Surrogate-model predictions

α-Al2O3 (R-3c), Nb on Al's site next to Sr on Al's site; ML-DFT-HSE06 (remark: shallow levels aren't counted); (0/1−) thermodynamic transition level below the conduction band edge: 2.61 eV
monoclinic HfO2 (P21/c), Ba on Hf's site next to a vacancy of Hf; ML-DFT-HSE06 (remark: shallow levels aren't counted); (0/2−) thermodynamic transition level below the conduction band edge: 3.9 eV
3C-SiC, pair made of an O interstitial and substitutional Y on the Si site (Oᵢ–Y_Si); ML-DFT-HSE06; binding energy (Y_Si′ + Oᵢ× → (Y_Si–Oᵢ)′, energy released on pairing): 0.55 eV
baddeleyite (ZrO₂), pair made of substitutional Te on the O site and substitutional Ba on the Zr site (Te_O–Ba_Zr); ML-DFT-HSE06; binding energy (Ba_Zr× + Te_O•••• → (Ba_Zr–Te_O)••••, energy released on pairing): 3.04 eV
Si, pair made of a Na interstitial and Ag on a lattice site (Naᵢ–Ag_Si); estimated DFT-HSE06 (remark: shallow levels aren't counted); (0/1−) thermodynamic transition level above the valence band edge: 0.77 eV